ML estimates for materials that may not exist:

formula & space group & functional & result \\
\hline
Sr$_2$ZnFe$_3$Cu$_2$ & #25 & ML-r²SCAN & interband ε2 (3 eV) 9.0 \\
Al$_3$GaP$_4$O$_{16}$ & #161 & ML-HSE06 & estimated least direct gap 7.09 eV \\
AgCoGaF$_6$ & #149 & ML-r2SCAN+U and HSE06 & size of hydrostatic d 0.05 pC/N \\
CsH$_2$AsO$_4$ & #43 & ML-r2SCAN shifted to the HSE06 gap & estimated onset above band gap 0.475 eV \\